Calculated results with some random noise added

Q: What does approximate HSE06 give for In on Si's site next to Se on Si's site in silicon?
A: The binding energy of the pair in charge state +1 is 1.54 eV.

Q: What does approximate HSE06 give for the B_Si-N_O pair in α-quartz SiO2?
A: The binding energy (positive if they attract) (between neutral defects) is 2.01 eV.

Task: estimate the approximate HSE06 result for the Si_Sc-Si_Sc complex in cubic Sc2O3 (Ia-3).
Answer: charge-neutral pair binding energy 1.29 eV

Q: What does approximate HSE06 give for Ca on Ga's site next to Ca on Ga's site in wurtzite GaN?
A: The energy released by the reaction Ca_Ga(-1) + Ca_Ga(0) → Ca_Ga–Ca_Ga(-1) is 0.25 eV.